Surrogate-model predictions

compound & space group & system & theory & remark & result \\
\hline
gallium nitride GaN & - & silver-zinc pair (Ag$_{\mathrm{Ga}}$–Zn$_{\mathrm{Ga}}$) & ML-HSE06 & - & E$_{b}$ (positive means attraction) for (Ag$_{\mathrm{Ga}}$-Zn$_{\mathrm{Ga}}$)$^{×}$ formed from Ag$_{\mathrm{Ga}}^{×}$ + Zn$_{\mathrm{Ga}}^{×}$ 0.54 eV \\
monoclinic ZrO$_{2}$ & #14 & molybdenum-oxygen pair (Mo$_{\mathrm{Zr}}$–O$_{\mathrm{i}}$) & estimated HSE06 & - & E$_{b}$ (positive means attraction) for (Mo$_{\mathrm{Zr}}$-O$_{\mathrm{i}}$)′ formed from Mo$_{\mathrm{Zr}}^{•}$ + O$_{\mathrm{i}}$′′ 0.63 eV \\
4H-SiC & P63mc & N on C's site next to Te on Si's site & ML-predicted HSE06 & - & E$_{b}$ (positive means attraction) for (N$_{\mathrm{C}}$-Te$_{\mathrm{Si}}$)′ formed from N$_{\mathrm{C}}^{•}$ + Te$_{\mathrm{Si}}^{×}$ + 2 e⁻ 1.51 eV \\
quartz-type GeO$_{2}$ & - & iron-hafnium pair (Fe$_{\mathrm{Ge}}$–Hf$_{\mathrm{Ge}}$) & estimated HSE06 & shallow levels aren't counted & (+1/+2) charge transition level above the VBM 0.2 eV \\
beta-Si$_{3}$N$_{4}$ & - & vacancy-lithium pair (V$_{\mathrm{N}}$–Li$_{\mathrm{i}}$) & surrogate HSE06 & shallow levels aren't counted & (0/+2) charge transition level above the VBM 1.82 eV \\
ferroelectric orthorhombic HfO$_{2}$ & - & calcium-copper pair (Ca$_{\mathrm{Hf}}$–Cu$_{\mathrm{i}}$) & ML-HSE06 & shallow levels aren't counted & (0/+1) charge transition level below the CBM 5.08 eV \\
Si & - & complex of a substitutional nitrogen atom and vanadium at an interstitial site & estimated HSE06 & - & E$_{b}$ (positive means attraction) for (N$_{\mathrm{Si}}$-vanadium$_{\mathrm{i}}$)$^{•}$ formed from N$_{\mathrm{Si}}^{×}$ + vanadium$_{\mathrm{i}}^{•}$ 1.89 eV \\
zinc-blende GaAs & F-43m & Hf on Ga's site next to Sb on Ga's site & ML-estimated HSE06 & - & E$_{b}$ (positive means attraction) for neutral pair from neutral constituents -0.16 eV \\
alpha-Al2O3 & R-3c & Ge on Al's site next to S on O's site & surrogate HSE06 & - & E$_{b}$ (positive means attraction) for neutral pair from neutral constituents 0.73 eV \\
indium phosphide InP & - & carbon-copper pair (C$_{\mathrm{P}}$–Cu$_{\mathrm{In}}$) & surrogate HSE06 & - & E$_{b}$ (positive means attraction) for (C$_{\mathrm{P}}$-Cu$_{\mathrm{In}}$)′ formed from C$_{\mathrm{P}}$′ + Cu$_{\mathrm{In}}^{×}$ 0.11 eV \\
β-Ga$_{2}$O$_{3}$ & - & tungsten hopping between interstitial positions, +2 charge state & ML-predicted r²SCAN & - & migration barrier 1.26 eV \\
hafnium zirconium oxide HfZrO$_{4}$ & #7 & copper-tungsten pair (Cu$_{\mathrm{Hf}}$–W$_{\mathrm{Hf}}$), ordered alloy & ML-HSE06 & shallow levels aren't counted & (-5/-4) charge transition level above the VBM 5.31 eV \\
alpha-quartz SiO2 & P3221 & Ca on Si's site next to interstitial Fe & estimated HSE06 & shallow levels aren't counted & (-2/-1) charge transition level above the VBM 6.77 eV \\